Machine-learning estimates, not calculations

ML-predicted HSE06 predicts that the Ba_Hf-Fe_i pair in monoclinic HfO2 in P21/c has a binding energy of the +2 complex of 1.85 eV.
estimated HSE06 gives the Te_N-Zn_Ga complex in wurtzite GaN a binding energy for all-neutral constituents of 3.82 eV.